Machine-learning estimates, not calculations

cubic ThRh3(110)/tetragonal AgLaOS(001) | ML-r²SCAN+rVV10 (remark: this method failed a lab check: work of separation) | work of separation 2.45 J/m²